Machine-learning estimates, not calculations

We ran ML-r²SCAN+rVV10 on PdGe(111) (Pnma) grown on Ti₂GaC(0001) (P6₃/mmc) and found that its work of separation is 4.05 J/m². We ran ML-r²SCAN+rVV10 on P4/mmm NbIr(110) on P63mc Ru7B3(10-10) and found that its work of separation is 5.18 J/m². We ran ML-r²SCAN+rVV10 on TbHg(110) (Pm3̄m) grown on ZrTe₂(0001) (P3̄m1) and found that its work of separation is 1.31 J/m². When V₂O₅(001) (P2₁/m) grown on 4H SiC(0001)A is calculated with ML-r²SCAN+rVV10, the work of separation is 2.17 J/m². We ran ML-r²SCAN+rVV10 on spinel-structured ZnGa₂O₄(001) with a Mg(0001) overlayer (remark: this method failed a lab check: a work of adhesion's change between two substrates) and found that its work of separation is 1.24 J/m². When Co(101̄0) (P6₃/mmc) grown on YCu₅(101̄0) (P6/mmm) is calculated with ML-r²SCAN+rVV10, the work of separation is 3.63 J/m². When TiRu(111) (Pm3̄m) grown on LaSe(100) (Fm3̄m) is calculated with ML-r²SCAN+rVV10, the work of separation is 2.35 J/m². We ran ML-r²SCAN+rVV10 on Pm-3n V3Si(110) on R-3m PdCoO2(0001) and found that its work of separation is 5.64 J/m². When Pnma NiSi(001) on P6/mmm NbB2(10-11) is calculated with ML-r²SCAN+rVV10, the work of separation is 2.72 J/m². When Al(111) (Fm3̄m) grown on PdAs₂(100) (Pa3̄) is calculated with ML-r²SCAN+rVV10, the work of separation is 1.63 J/m². We ran ML-r²SCAN+rVV10 on SrMg(110) (Pm3̄m) grown on Nb₃Pt(110) (Pm3̄n) and found that its work of separation is 2.82 J/m². We ran ML-r²SCAN+rVV10 on In(101) (I4/mmm) grown on SrIn₂P₂(0001) (P6₃/mmc) (remark: this method failed a lab check: work of separation) and found that its work of separation is 1.43 J/m². We ran ML-r²SCAN+rVV10 on Cu₃Au(111) (Pm3̄m) grown on LaAlO₃(0001) (R3̄c) (remark: this method failed a lab check: work of separation) and found that its work of separation is 0.95 J/m². When PtCoO₂(011̄2) (R3̄m) grown on NbAs₂(201̄) (C2/m) is calculated with ML-r²SCAN+rVV10, the work of separation is 1.83 J/m². We ran ML-r²SCAN+rVV10 on Nb₃Te(110) (Pm3̄n) grown on Si₃Ge(112) (P4̄m2) [diamond structure (110)] (remark: this method failed a lab check: work of separation) and found that its work of separation is 4.59 J/m². We ran ML-r²SCAN+rVV10 on Te₂O₅(001) (P2₁) grown on Al₄CO₄(110) (Cmc2₁) and found that its work of separation is 1.4 J/m². We ran ML-r²SCAN+rVV10 on Si(110) (Fd3̄m) grown on Ca₃SiO(001) (Pnma) and found that its work of separation is 1.96 J/m². When F-43m SiGe(110) on Fm-3m Mg2Si(111) is calculated with ML-r²SCAN+rVV10, the work of separation is 1.11 J/m². When Pd₇Se₂(001) (P2₁/c) grown on NbRh₃(100) (Pm3̄m) is calculated with ML-r²SCAN+rVV10, the work of separation is 4.07 J/m². We ran ML-r²SCAN+rVV10 on Pna21 ZnGeN2(010) on Pnma CaSnO3(100) and found that its work of separation is 1.98 J/m². When Pm-3m ZrRh3(111) on P63/mmc Na3P(0001) is calculated with ML-r²SCAN+rVV10 (remark: this method failed a lab check: work of separation), the work of separation is 1.49 J/m². When PrPt₂(110) (Fd3̄m) grown on CaTiO₃(001) (Pnma) is calculated with ML-r²SCAN+rVV10 (remark: this method failed a lab check: work of separation), the work of separation is 1.81 J/m². When WC(101̄0) (P6̄m2) grown on Co₂MnSi(111) (Fm3̄m) is calculated with ML-r²SCAN+rVV10, the work of separation is 4.82 J/m². We ran ML-r²SCAN+rVV10 on Cr₅B₃(001) (I4/mcm) grown on SiTe₂(011̄1) (P3̄m1) and found that its work of separation is 3.93 J/m².